According to ML-r²SCAN with HSE06 band edges, interstitial Li in PbSrLi2O4 (#121) (defect formation energy minimized over growth conditions) (remark: further charges may be stable) has a formation energy with Fermi level in mid gap of 0.35 eV. At the ML-r²SCAN with HSE06 band edges level, a F-for-O substitution in Ta7Gd2CsO21 (#188) (defect formation energy minimized over growth conditions) (remark: further charges may be stable) shows a formation energy with Fermi level in mid gap of -1.09 eV. According to ML-r²SCAN+rVV10 with HSE06 band edges, an O-for-S substitution in AsS2 (#4) (defect formation energy minimized over growth conditions) (remark: further charges may be stable) has a formation energy with Fermi level in mid gap of 0.45 eV. According to ML-r²SCAN with HSE06 band edges, H at an interstitial site in AsPO5 (#19) (defect formation energy minimized over growth conditions) (remark: further charges may be stable) has a formation energy with Fermi level in mid gap of 0.15 eV. At the ML-r²SCAN with HSE06 band edges level, Al on Mg's site in Sr2MgTeO6 (C2/m) (in the growth that favours it most) (remark: further charges may be stable) shows a formation energy with Fermi level in mid gap of 0.16 eV. At the ML-r²SCAN with HSE06 band edges level, an Al-for-Ge substitution in Be7GeN6 (#21) (defect formation energy minimized over growth conditions) (remark: further charges may be stable) shows a formation energy with Fermi level in mid gap of -0.37 eV. According to an ML model of the study of a defect (r²SCAN+rVV10, against HSE06's band edges), an Al-for-Sn substitution in SnHf2O5 (#29) (remark: further charges may be stable) has a defect's formation energy in mid-gap, under the growth that favours it of 2.18 eV. At the ML-r²SCAN with HSE06 band edges level, a P-for-Si substitution in Pr4Na5Si4O16F (#82) (defect formation energy minimized over growth conditions) (remark: further charges may be stable) shows a formation energy with Fermi level in mid gap of -0.59 eV. According to ML-r²SCAN with HSE06 band edges, a Sr-site vacancy in HgSrSiSe4 (#40) (defect formation energy minimized over growth conditions) (remark: further charges may be stable) has a formation energy with Fermi level in mid gap of 0.70 eV. At the ML model of the study of a defect (r²SCAN, against HSE06's band edges) level, Se on N's site in ZnSnN2 (Pna21) (remark: further charges may be stable) shows a defect's formation energy in mid-gap, under the growth that favours it of 1.31 eV. According to an ML model of the study of a defect (r²SCAN, against HSE06's band edges), Ag at an interstitial site in ScHf2O8As (#121) (remark: further charges may be stable) has a defect's formation energy in mid-gap, under the growth that favours it of 5.19 eV. At the ML-r²SCAN with HSE06 band edges level, Sn on Rh's site in SrRhTeO6 (P-31c) (in the growth that favours it most) (remark: further charges may be stable) shows a formation energy with Fermi level in mid gap of 0.83 eV. At the ML-r²SCAN with HSE06 band edges level, a Ba antisite on the Te site in Ba2Cs2Te3 (#139) (defect formation energy minimized over growth conditions) (remark: further charges may be stable) shows a formation energy with Fermi level in mid gap of 1.34 eV. According to ML-r²SCAN with HSE06 band edges, a Si antisite on the Hf site in Hf3Si4RuO16 (#141) (defect formation energy minimized over growth conditions) (remark: further charges may be stable) has a formation energy with Fermi level in mid gap of 3.43 eV. At the ML-r²SCAN with HSE06 band edges level, a N-for-O substitution in Y2O2S (#164) (defect formation energy minimized over growth conditions) (remark: further charges may be stable) shows a formation energy with Fermi level in mid gap of 0.67 eV. At the ML-r²SCAN with HSE06 band edges level, a Mg-for-Ga substitution in GaCuO2 (#166) (defect formation energy minimized over growth conditions) (remark: further charges may be stable) shows a formation energy with Fermi level in mid gap of -0.19 eV. At the ML model of the study of a defect (r²SCAN, against HSE06's band edges, with one trapped carrier's self-interaction removed) level, Si on Al's site in InAlS3 (P61) (remark: further charges may be stable) shows a defect's formation energy in mid-gap, under the growth that favours it of 0.12 eV. According to ML-r²SCAN with HSE06 band edges, a Si-for-Ga substitution in ordered CuIn0.5Ga0.5O2 (#164) (defect formation energy minimized over growth conditions) (remark: further charges may be stable) has a formation energy with Fermi level in mid gap of 2.08 eV. According to ML-r²SCAN with HSE06 band edges, a Co-site vacancy in Co4Nb2SrO12 (#174) (defect formation energy minimized over growth conditions) (remark: further charges may be stable) has a formation energy with Fermi level in mid gap of 3.22 eV. At the ML-r²SCAN with HSE06 band edges level, a Zr-for-La substitution in CuLa3GeS7 (#173) (defect formation energy minimized over growth conditions) (remark: further charges may be stable) shows a formation energy with Fermi level in mid gap of 0.99 eV. According to an ML model of the study of a defect (r²SCAN, against HSE06's band edges), F at an interstitial site in ordered Ga0.5Al1.5S3 (#7) (remark: further charges may be stable) has a defect's formation energy in mid-gap, under the growth that favours it of 0.93 eV. According to ML-r²SCAN with HSE06 band edges, a S-site vacancy in Ba2RbS3 (#166) (defect formation energy minimized over growth conditions) (remark: further charges may be stable) has a formation energy with Fermi level in mid gap of 0.27 eV. At the ML-r²SCAN+rVV10 with HSE06 band edges level, a P-for-Si substitution in CdCu2SiTe4 (#121) (defect formation energy minimized over growth conditions) (remark: further charges may be stable) shows a formation energy with Fermi level in mid gap of 1.77 eV. According to ML-r²SCAN with HSE06 band edges, Fe vacancy in Rb17Fe5O16 (Cm) (in the growth that favours it most) (remark: further charges may be stable) has a formation energy with Fermi level in mid gap of 2.04 eV.